Output of a DFT surrogate for known or invented materials (not simulated directly)

crystal	symmetry	theory	remark	highest Γ-point phonon frequency [cm-1]
Pd3Sn2S8	P-3m1, #164	ML-r2SCAN+rVV10	without LO-TO splitting	381